Output of a DFT surrogate for materials that may not exist (not calculations):

With ML-r2SCAN+rVV10 with HSE06 band edges, we obtain for a film of cubic C (111) on hexagonal MgTe (11-20) a VBO (C relative to MgTe) of 0.16 eV.

Calculations on a film of rhombohedral MgTiO3 (01-12) on monoclinic HfZrO4 (001) [ferroelectric hafnia (100)] with ML-r2SCAN+rVV10 with HSE06 band edges yield a VBO (MgTiO3 relative to HfZrO4) of -0.15 eV.

With ML-r2SCAN+rVV10 with HSE06 band edges, we obtain for a film of rhombohedral RbLuS2 (10-11) on cubic KHgF3 (100) a VBO (RbLuS2 relative to KHgF3) of 1.24 eV.

Calculations on C2/m As2Te3(201) on I-42m Ag2ZnSnS4(001) with ML-r2SCAN+rVV10 with HSE06 band edges yield a VBO (As2Te3 relative to Ag2ZnSnS4) of 0.07 eV.